# Estimates from a network trained on simulations (not first-principles results)

We ran ML-HSE06 on N substituting for Se (N_Se) in AgInSeS (space group Cc) (remark: further charges may be stable) and found that its trap level Et − Ev (0/-1) is 0.42 eV.